Neural-network predictions for materials that may not exist (not calculations)

amorphous Si43H39C18 at 2.148 g/cm³
functional: ML-r2SCAN with HSE06's shift
remark: a learned potential made the glass; this method failed a lab check
refractive index (633 nm): 2.92